Machine-learning estimates, not calculations

formula	space group	case	theory	binding energy (positive if they attract) (Li_Ga(+1) + Cl_i(+1) → Li_Ga–Cl_i(+2)) [eV]
beta-Ga2O3	C2/m	Li on Ga's site next to interstitial Cl	ML-HSE	1.33